1. Lu$_{10}$As$_3$Se$_3$ (P$\bar{6}$2m): ML-r²SCAN (remark: probably metallic, and in good metals electrons carry most of the heat) theoretical minimum κ$_L$ 0.572 W m-1 K-1